Values estimated by a neural network for real and hypothetical materials (not first-principles results)

ML-r2SCAN+rVV10 with HSE06 band edges gives Pm-3m YPd3(111) on P3121 Te(10-10), fit 2 (remark: this method failed a lab check) an Ec − EF at the interface of 0.29 eV.
ML-r2SCAN+rVV10 with HSE06 band edges predicts that a Pt(111) (Fm-3m) contact to RbTmS2(10-14) (R-3m) (remark: this method failed a lab check; 4f levels left out) has an Ec − EF at the interface of 1.39 eV.
ML-r2SCAN+rVV10 with HSE06 band edges predicts that a NdZn(110) (Pm-3m) contact to GaP(100) (F-43m) (remark: this method failed a lab check; 4f levels left out) has an Ec − EF at the interface of 1.20 eV.
ML-r2SCAN+rVV10 with HSE06 band edges predicts that a MnAs(10-10) (P63/mmc) contact to RbCaF3(100) (Pm-3m) (remark: this method failed a lab check) has an Ec − EF at the interface of 4.20 eV.
ML-r2SCAN+rVV10 with HSE06 band edges gives P4/mmm FePd(100) on P63/mmc MoS2(0001) (remark: this method failed a lab check) an Ec − EF at the interface of 0.55 eV.
ML-r2SCAN+rVV10 with HSE06 band edges predicts that a ScPt3(100) (Pm-3m) contact to In2O3(100) (Ia-3) (remark: this method failed a lab check) has an Ec − EF at the interface of -0.31 eV.
ML-r2SCAN+rVV10 with HSE06 band edges predicts that a Mo2C(101) (Pbcn) contact to KErTe2(0001) (R-3m) (remark: this method failed a lab check; 4f levels left out) has an Ec − EF at the interface of 0.67 eV.
ML-r2SCAN+rVV10 with HSE06 band edges gives Pm-3n Mo3Ga(100) on I-42d AgGaSe2(101) (remark: this method failed a lab check) an Ec − EF at the interface of 0.40 eV.
ML-r2SCAN+rVV10 with HSE06 band edges gives Pnma NiGe(101) on F-43m BN(110) (remark: this method failed a lab check) an Ec − EF at the interface of 2.95 eV.
ML-r2SCAN+rVV10 with HSE06 band edges predicts that a Ta2Se(001) (P4/nmm) contact to AlGaN2(100) (Pmc21) [wurtzite (11-20)], coincidence cell 3 (remark: this method failed a lab check) has an Ec − EF at the interface of 2.00 eV.
ML-r2SCAN+rVV10 with HSE06 band edges gives a Ta2C(01-11) (P-3m1) contact to Al2O3(01-12) (R-3c), coincidence cell 2 (remark: this method failed a lab check) an Ec − EF at the interface of 3.72 eV.
ML-r2SCAN+rVV10 with HSE06 band edges predicts that Cmcm ZrSi2(010) on P43212 ZnP2(001) (remark: this method failed a lab check) has an Ec − EF at the interface of 0.82 eV.